A fitted model's guesses for possibly hypothetical materials:

compound & space group & system & functional & remark & result \\
\hline
(101) Co2Ge2Sm surface & I4/mmm & - & ML-r2SCAN & - & surface energy 1.7 J/m² \\
KZn(CO3)(OH) & Pmn21 & vacant H site & ML-r2SCAN with HSE06 band edges & further charges may be stable & transition level above valence band (0/-1) 2.1 eV \\
MgCo3Cr8O16 & P-4m2 & (110) surface & ML-r2SCAN & - & ionization potential 4.3 eV \\
Ba$_{7}$Ti$_{2}$In$_{7}$Pd$_{14}$Rh$_{3}$ & R3m & - & ML-r2SCAN+rVV10 & - & predicted band gap 0.0 eV \\
Al$_{6}$Ag$_{3}$As$_{2}$PSe$_{6}$ & P-1 & - & ML-r2SCAN & - & mean linear thermal expansion at 300 K 6 ppm/K \\
amorphous N50H24Fe26 at 2.210 g/cm³ & - & - & ML-r2SCAN+rVV10 & a learned potential made the glass & formation energy -0.1 eV/atom \\
Cu$_{6}$Sn$_{5}$(001) (C2/c) deposited on AlF$_{3}$(0001) (R-3c) & - & - & ML-r2SCAN+rVV10 with HSE06 band edges & this method failed a lab check & electron barrier 3.1 eV \\
LiHfMgScF$_{10}$ & Cc & - & ML-r2SCAN & - & predicted band gap 7.3 eV \\
Ga(010) contact to single-layer GaTe & - & - & ML-r2SCAN+rVV10 with HSE06 band edges & this method failed a lab check & electron barrier 0.7 eV \\
Ba8Ga4Cu3Ge11 & P312 & - & ML-r2SCAN & - & plasma frequency 2.0 eV \\
BiMgSe$_{2}$(102) & Pnma & from the bulk band edges & ML-r2SCAN+rVV10 & - & ionization potential 5.3 eV \\
Lu$_{5}$GaS$_{9}$ & P-1 & substitutional Cr impurity at the Ga site (Cr$_{\mathrm{Ga}}$) & ML-r2SCAN with HSE06 band edges & further charges may be stable & transition level above valence band (0/-1) 2.0 eV \\